We study Cd$_3$Ni (No. 204), whose ML-estimated room-temperature thermal conductivity is 56 W/m·K.